Estimates, from a fitted model

# ML-estimated volume per atom V₀ [Å³]; ML-estimated heat conductivity [W/(m K)]; ML-estimated Debye temperature [K]
CsLaZnSe3 | 32 0.80 165
Sr2BiC2O6F3 | 12.8 1.13 341
NaEu3Ti3O11 | 12.0 2.56 504
Dy2Cu7Si3 | 14.8 23.6 378
La2ZnRuO6 | 12.5 2.49 368
CdAs4H8C2S2O2 | 15.0 1.12 202
La2Ge3Pd | 23 9.5 290
I7Mg3 (P63mc) | 36 1.15 147
V8.55P0.45O17 | 10.4 3.11 583
Li2Si7B2O18 | 11.2 2.93 664
Co4NdO9SrTi | 11.7 2.23 443
Eu5Ag3 | 33 4.83 139
Lu4.75Ho0.25Si6Pd4 | 18.0 12.5 318
Ba2ZnBi2O6 | 17.2 1.06 259
AlAgW2O8 | 11.8 1.80 364
Li2DySi4S10F | 22 1.09 301